Surrogate-model predictions

CuTe(001) (Pmmn)/MgH2(110) (P4_2/mnm)
functional: ML-estimated r2SCAN+rVV10
remark: this method failed a lab check: work of separation
work of separation: 0.2 J/m²